Neural-network predictions (not calculations)

We ran ML-DFT (r2SCAN) on tetragonal NaK$_3$GeO$_4$ (space group I4$_1$/a) and found that its ab-plane effective electron mass is 0.46 m0. When rhombohedral SbInO$_3$ (space group R32) is calculated with ML-r2SCAN+rVV10, the modulus of elasticity is 61 GPa. We ran ML-DFT (r2SCAN) on tetragonal Ca$_3$VIn$_4$ (space group P$\bar{4}$2$_1$m) and found that its max. atomic moment is 2.74 μ_B. When orthorhombic Y$_3$Mg$_4$Zn$_2$Pd$_9$ (space group Cmmm) is calculated with ML-DFT (r2SCAN), the volume-normalized absorption cross section of a small nanosphere in water (400–700 nm) is 26.4 μm²/μm³.